Rough figures, taken from calculations and perturbed at random.

Note that the approximate DFT-r2SCAN upper-bound migration energy Em parallel to the (0 1 0) plane for La(i) migration in hafnia (Pca2_1, polar orthorhombic, q=+3) (remark: In r2SCAN a form with the displaced host atom further from the guest, or the host further rearranged, lies up to 0.3 eV below the lowest compact form; The r2SCAN search in 96 sites also met a path whose top is at only about 2.9 eV) is about 2.6 eV.
The ΔΦBn for Si0.5Ge0.5 contacted by an amorphous Ti0.50(Si,Ge)0.50 film incorporating arsenic on silicon site 2 (adjacent to 1 Ti, 2 Ge and 2 Si, sample 15), according to approximate HSE06 with spin–orbit coupling, is -0.16 eV.
The predicted conduction-band edge of Sb2Se3 above that of XeF4 for Pnma Sb2Se3(100) on P21/c XeF4(10-2), using approximate r²SCAN+rVV10 with HSE06 band edges, is about -1.5 eV.
The approximate DFT-HSE06 value of the E(Si site, 1st atomic layer of Si) − E(main interface site) for the Ge/Si(001) heterostructure with an interfacial Ge or Si atom replaced by Se (1.69×10¹⁴ per cm²) is about 0.0 eV.
The approximate DFT-HSE06 result for the binding energy of the complex for neutral pair from neutral constituents (positive if bound) of Ge on Si's site next to interstitial O in diamond cubic Si (Fd-3m) is about 0.2 eV.
Q: What is the approximate DFT-r2SCAN ΔE_seg (Si0.75Ge0.25 bulk → interface) for substitutional Pb on Ge or Si sites at the Si0.75Ge0.25/Si(110) interface (1.19×10¹⁴ per cm²) (remark: the alloy is an ordered stand-in)? A: about -0.01 eV.
For a system consisting of Os(10-11) deposited on HfO2(010) (Pbca) (remark: this method failed a lab check: work of separation), the approximate r²SCAN+rVV10 work of interfacial separation is 2.6 J m-2.
The migration barrier for 3D percolation that approximate DFT-r2SCAN assigns to vacancy-assisted diffusion of substitutional boron on carbon sites in carbon (Fd-3m, diamond-cubic, q=-1, unpaired electrons: 2) is 4.67 eV.
